Machine-learning estimates, not calculations

formula & case & functional & pair binding energy (Be_Hf(0) + Cu_i(+2) → Be_Hf–Cu_i(+2)) [eV] \\
\hline
monoclinic HfO2 & Be on Hf's site next to interstitial Cu & ML-predicted HSE06 & 1.61 \\